# A fitted model's guesses for possibly hypothetical materials

[ML-DFT (r2SCAN)] tetragonal Ni2IrGe (No. 140): shear modulus = 86 GPa
[ML-r2SCAN+U] Co3FeF12 (P-1): shear modulus = 33.6 GPa
[ML-DFT (r2SCAN)] orthorhombic Mg6In5Al (No. 71): shear modulus = 21.1 GPa
[ML-DFT (r2SCAN)] tetragonal Y3Ru2 (No. 127): shear modulus = 28.0 GPa